HfAlS (No. 25)
functional: ML-DFT-r2SCAN
small-sphere absorption in water over the 400–700 nm range: 13.4 μm²/μm³

Sr4Ag3Ga (No. 25)
functional: ML-DFT-r2SCAN
figure of merit ρλ along the optimal transport axis: 16.1 ×10⁻¹⁶ Ω m²